# A fitted model's guesses for real and hypothetical materials (not calculations)

Crystal	Symmetry	System	Method	Result
Na3TlCr2O8	P-3m1	-	ML-r2SCAN+SOC	SOC-corrected r2SCAN band gap 2.48 eV
LuHSe	P-1, triclinic	-	ML-r2SCAN shifted to the HSE06 gap	direct absorption onset at α = 10 μm⁻¹ 3.69 eV
Ba3SrPu6O16	P321	at 300 K	ML-r2SCAN meta-GGA	lattice thermal conductivity at a crystallite size of 100 nm 1.55 W/m-K
MgZn₂(O₂)(AsO₄)₂	C2/c, monoclinic	-	ML-r2SCAN meta-GGA	κ_ph,min 0.813 W/m-K